monoclinic Mg3Se2S (Cc), Cu_Mg / ML-r2SCAN+rVV10 with HSE06 band edges (remark: further charges may be stable) / ε(0/+1) − E_v: 0.45 eV
amorphous Al75Mo25 oxide / ML-r2SCAN+rVV10 (remark: a learned potential made the glass) / material density: 4.04 g/cm3
Ti3SiB4 (P-6m2) / ML-r2SCAN / bulk modulus K: 215 GPa
AlZn5In2PtAu (P4/mmm) / ML-r2SCAN / Drude plasma frequency: 6.99 eV